| Crystal | System | Method | Remark | Trap level E_t − E_v (−/0) [eV] |
|---|---|---|---|---|
| kesterite AgCuSe4SnZn | Al-on-Sn substitution (Al_Sn) | ML-DFT-HSE06 | further charges may be stable | 0.0 |